Rough figures, taken from calculations and perturbed at random

Calculations on Si on C's site next to interstitial N in 4H-SiC [P63mc] with approximate HSE06 (remark: Si_C–N_i(0) is lower with its parts further apart; Si_C–N_i can rearrange into a lower defect; N_i can rearrange into a lower defect) yield a pairing energy (positive = bound) for neutral pair from neutral constituents of 0.14 eV.